# Learned estimates of DFT results for materials that may not exist

[ML-r2SCAN meta-GGA] Ga₃Zr₅ (P6₃/mcm): intraband plasma frequency = 2.22 eV
[ML-r²SCAN+rVV10] non-crystalline Zr₃₃C₄₇O₇H₁₃ (at.%, mass density 2.405 g cm⁻³) (remark: a learned potential made the glass): formation energy = -0.65 eV per atom